1. InOF (indium oxide fluoride) in Pmmn: ML-r2SCAN+rVV10 shifted to the HSE06 gap efficiency of an ideal solar cell 0.5 μm thick by direct absorption 1.1 %
2. IrAg₄Ge₂ (iridium silver germanide) in Cmmm: ML-r²SCAN mean sound speed 2.11 km/s